Surrogate-model predictions

We ran ML-predicted r²SCAN+rVV10 on Pmmn Ag3Sn(100) on P63/mcm Sc5Si3(10-10) and found that its work of separation is 2.4 J/m².
We ran ML-predicted r²SCAN+rVV10 on Pm-3m TbZn(110) on I4/mmm KAgO(101) (remark: this method failed a lab check: work of separation) and found that its work of separation is 1.2 J/m².
We ran ML-predicted r²SCAN+rVV10 on tetragonal NbAs(001)/orthorhombic Rh2O3(001) (remark: this method failed a lab check: work of separation) and found that its work of separation is 4.3 J/m².
We ran ML-predicted r²SCAN+rVV10 on hexagonal AlN(0001)A/orthorhombic LiC(101) and found that its work of separation is 1.3 J/m².
We ran ML-predicted r²SCAN+rVV10 on cubic SrHg(110)/cubic Rb2Se(110) (remark: this method failed a lab check: work of separation) and found that its work of separation is 0.7 J/m².
We ran ML-predicted r²SCAN+rVV10 on Cmc21 BaZnF4(010) on P63mc CdBr2(0001) and found that its work of separation is 0.2 J/m².
We ran ML-predicted r²SCAN+rVV10 on cubic HfRu(111)/MAX-phase Ti2AlN(0001) and found that its work of separation is 4.9 J/m².
We ran ML-predicted r²SCAN+rVV10 on orthorhombic NiGe(101)/trigonal NiTe2(0001) and found that its work of separation is 1.5 J/m².
When Fm-3m ScAs(100) on Pm-3m LaMg(100) is calculated with ML-predicted r²SCAN+rVV10, the work of separation is 1.6 J/m².
When hexagonal ZrB2(10-11)/rhombohedral ScBO3(10-14) is calculated with ML-predicted r²SCAN+rVV10 (remark: this method failed a lab check: work of separation), the work of separation is 1.2 J/m².
When Pnnm CrB4(100) on I41/amd Sn(100) is calculated with ML-predicted r²SCAN+rVV10, the work of separation is 3 J/m².
We ran ML-predicted r²SCAN+rVV10 on Pm-3m VTc(111) on F-43m ZnTe(111)A (remark: this method failed a lab check: work of separation) and found that its work of separation is 2.5 J/m².
When hexagonal Nb2AlC(0001)/hexagonal NbAu2(11-20) is calculated with ML-predicted r²SCAN+rVV10, the work of separation is 4.6 J/m².
We ran ML-predicted r²SCAN+rVV10 on cubic LaNi2(111)/cubic Li3Sb(111) (remark: this method failed a lab check: work of separation) and found that its work of separation is 1.2 J/m².
When antiperovskite Ti3AlN(100)/cubic Ge(110) is calculated with ML-predicted r²SCAN+rVV10 (remark: this method failed a lab check: work of separation), the work of separation is 2.5 J/m².
When fcc Au(111)/pyrite-type CuS2(110) is calculated with ML-predicted r²SCAN+rVV10, the work of separation is 0.9 J/m².
When F-43m SiC(111)B on P-3m1 SrMg2N2(0001) is calculated with ML-predicted r²SCAN+rVV10, the work of separation is 2.7 J/m².
We ran ML-predicted r²SCAN+rVV10 on cubic LaB6(111)/orthorhombic SrCO3(001) (remark: this method failed a lab check: work of separation) and found that its work of separation is 0.8 J/m².
We ran ML-predicted r²SCAN+rVV10 on R-3m RbHoS2(0001) on F-43m ZnSe(111)A and found that its work of separation is 0.3 J/m².
When the Sn(100)–ilmenite-structured MgTiO3(10−14) interface is calculated with ML-predicted r²SCAN+rVV10 (remark: this method failed a lab check: a work of adhesion's change between two substrates), the work of separation is 0.5 J/m².
When tetragonal FePt(001)/FeB-type ZrGe(110) is calculated with ML-predicted r²SCAN+rVV10, the work of separation is 3.9 J/m².
We ran ML-predicted r²SCAN+rVV10 on P-3m1 Ge2Sb2Te5(0001) on Pca21 HfO2(100) and found that its work of separation is 0.4 J/m².
When tetragonal CdZnTe2(100) [zincblende (110)]/tetragonal HgCdTe2(100) [zincblende (110)] is calculated with ML-predicted r²SCAN+rVV10, the work of separation is 0.8 J/m².
We ran ML-predicted r²SCAN+rVV10 on orthorhombic V6Si5(011)/orthorhombic Au2O3(110) (remark: this method failed a lab check: work of separation) and found that its work of separation is 5.8 J/m².
When Fd-3m PrPt2(110) on P-421c Pd4S(100) is calculated with ML-predicted r²SCAN+rVV10, the work of separation is 3.3 J/m².
When cubic NiAl(111)/tetragonal Rb2HgO2(001) is calculated with ML-predicted r²SCAN+rVV10 (remark: this method failed a lab check: work of separation), the work of separation is 0.4 J/m².
When α-Ti3AlC2(0001)/orthorhombic Y3Ge4(001) is calculated with ML-predicted r²SCAN+rVV10, the work of separation is 3.4 J/m².
We ran ML-predicted r²SCAN+rVV10 on 1T-PtTe2(0001)/Cu3Au-type PaIr3(100) and found that its work of separation is 2.2 J/m².
When tetragonal Cu2ZnGeSe4(101)/SiO2(100) (P41212) is calculated with ML-predicted r²SCAN+rVV10, the work of separation is 1.6 J/m².
We ran ML-predicted r²SCAN+rVV10 on Sb(0001) on ZrO2(−111) (baddeleyite structure) (remark: this method failed a lab check: a work of adhesion's change between two substrates) and found that its work of separation is 0.4 J/m².
We ran ML-predicted r²SCAN+rVV10 on rhombohedral Sb(0001)/cubic MgS(100) (remark: this method failed a lab check: work of separation) and found that its work of separation is 0.3 J/m².
When cubic YbHg(100)/rhombohedral LaAlO3(10-14) is calculated with ML-predicted r²SCAN+rVV10 (remark: this method failed a lab check: work of separation), the work of separation is 1.5 J/m².